Machine-learning estimates, not calculations

At the surrogate r2SCAN+rVV10 level, the tetragonal ZrSiSe(001)/cubic SrO(100) interface (remark: this method failed a lab check: work of separation) shows a W_sep of 0.58 J/m^2.
According to surrogate r2SCAN+rVV10, the hexagonal HfB2(0001)/bcc Nb(110) interface has a W_sep of 6.73 J/m^2.
According to surrogate r2SCAN+rVV10, a film of K(110) on BaO-terminated BaTiO3(001) (remark: this method failed a lab check: a work of adhesion's change between two substrates) has a W_sep of 0.22 J/m^2.
According to surrogate r2SCAN+rVV10, the hcp Tl(10-11)/hexagonal GaN(10-10) interface (remark: this method failed a lab check: work of separation) has a W_sep of 0.99 J/m^2.
At the surrogate r2SCAN+rVV10 level, a film of Cd(0001) on OsO2(110) (remark: this method has passed no lab check, and failed one on pairs that react) shows a W_sep of 1.34 J/m^2.
According to surrogate r2SCAN+rVV10, the cubic ZrN(100)/tetragonal MgF2(100) interface (remark: this method failed a lab check: work of separation) has a W_sep of 0.73 J/m^2.
According to surrogate r2SCAN+rVV10, Cmcm Pd3S(001) on Fm-3m Au(110) has a W_sep of 2.66 J/m^2.
According to surrogate r2SCAN+rVV10, the delafossite PtCoO2(01-12)/hexagonal Cr2AlC(10-10) interface has a W_sep of 2.53 J/m^2.
At the surrogate r2SCAN+rVV10 level, the tetragonal Hf3Ge2(110)/rhombohedral NaLuS2(0001) interface (remark: this method failed a lab check: work of separation) shows a W_sep of 0.82 J/m^2.
According to surrogate r2SCAN+rVV10, the hexagonal Be(0001)/rhombohedral AlF3(0001) interface (remark: this method failed a lab check: work of separation) has a W_sep of 0.47 J/m^2.
At the surrogate r2SCAN+rVV10 level, a film of Y(0001) on Sr-terminated SrMoO3(001) (remark: this method has passed no lab check, and failed one on pairs that react) shows a W_sep of 1.68 J/m^2.
At the surrogate r2SCAN+rVV10 level, the B2 HoRh(111)/hexagonal BN(0001) interface (remark: this method failed a lab check: work of separation) shows a W_sep of 0.75 J/m^2.